Estimates, from a fitted model

Exercise 4. Use the fact that the ML-estimated low-frequency dielectric constant of KCaGdSi2O7 is 9.3.
Per our discussion, neodymium aluminum nickel oxide (Nd$_2$AlNiO$_6$) (R$\bar{3}$c) has an ML-estimated bulk modulus of 179 gigapascals.
NaBMo$_2$O$_8$ (space group P2$_1$/c) shows an ML-estimated formation enthalpy of around -2.14 eV/atom.
Ho$_2$Ti$_2$Se$_{1.75}$S$_{5.25}$ (Fd$\bar{3}$m) -> ML-estimated band gap: 0.45 eV